{"compound": "monoclinic Y₂MoO₆(100)/monoclinic ZrMo₂O₈(001)", "method": "ML-r2SCAN+rVV10 with HSE06 band edges", "Ev(Y₂MoO₆) - Ev(ZrMo₂O₈) [eV]": 1.24}